Throughout this document, values are a machine-learned model's estimates of what the named functional would produce, not calculations or measurements. Some random noise has been added.

The predicted overall cluster binding energy (all species neutral, positive when more stable than the fully separated parts) for a vacancy whose nearest neighbours include three Sb and one Se in diamond-cubic Ge (Fd-3m), using estimated HSE06, is about 7.1 eV.
For Ba_Si–Ag_i in diamond cubic Si, estimated HSE06 gives the association energy (energy cost of separating the pair) for neutral defects as about 2.31 eV.
Method: estimated r2SCAN; property: relaxed work of separation (cost per unit area of detaching the film, with the impurity on the more favourable face); structure: the Mg (0001)/HfO2 (-111) (baddeleyite type) interface with B at 1.20 monolayer coverage (remark: not checked against measurements); value: about 0.90 J m-2.
Note on the N interstitial at the interface of SiGe (001) with an overlayer of Rh (fcc) (remark: an idealized interface): interface segregation energy (referenced to the dopant inside the semiconductor, negative if the best interface site attracts it) with estimated r2SCAN is about -1.58 eV.
For reference, the estimated HSE06 binding energy of the complex (positive if bound) for neutral defects for the Sc–Fe complex (Sc_{In}–Fe_{i}) in InP is 1.21 eV.
Estimated r²SCAN+rVV10 predicts the relaxed adhesion energy (work per area to split the interface, minimized over which surface keeps the impurity) for TiN (001)/MnP-structured NiGe (210) with 9.0 atoms/nm² of F between film and substrate (remark: this method has passed no lab check, and failed one on pairs that react) to be 0.7 J m-2.
With estimated r2SCAN, the interface segregation energy (referenced to the dopant inside the semiconductor, negative if the best interface site attracts it) for Pd2Ga on Si (110) with interstitial Nb at the interface (remark: an idealized interface) is -2.7 eV.
Using estimated HSE06, we find that the binding energy E_b for neutral pair from neutral constituents (> 0 is attractive) for the P_N–Sb_N pair in wurtzite AlN (P63mc) is 0.9 eV.
At the estimated HSE06 level, the vacancy-dopant cluster binding energy (amount by which the neutral cluster lies below all its isolated neutral parts) for the vacancy-dopant cluster CBeV in Si is about 2.0 eV.
The estimated r2SCAN functional places the interfacial segregation energy (energy at the preferred interface site, taking the semiconductor interior as zero) for the Nb_i defect at an interface site in the Sr/Si (110) stack (remark: an idealized interface) at -1.6 eV.
Estimated r2SCAN interfacial work of separation for Co (0001) on SrO-terminated cubic perovskite-structured SrTiO3 (001) with S at 4.0 atoms per nm² trapped beneath the film (remark: not checked against measurements): 0.3 J m-2.
The estimated r2SCAN result for the impurity-modified work of separation of β-YF3-structured YF3 (111) covered first with H impurities at 8.4e14 cm⁻² and then with Ni (001) (remark: not checked against measurements) is about 0.6 J m-2.
The binding energy E$_{b}$ (positive if bound) for neutral defects for the Mo$_\text{Si}$-O$_\text{i}$ complex in diamond cubic Si (Fd-3m), according to estimated HSE06, is 0.6 eV.
